{"formula": "Y3Si2Ge4IrRu2", "sg": "R-3m", "xc": "ML-r2SCAN", "shear sound velocity [km/s]": 2.89}
{"formula": "ScCrCu", "sg": "Imma", "xc": "ML-r2SCAN", "shear sound velocity [km/s]": 2.96}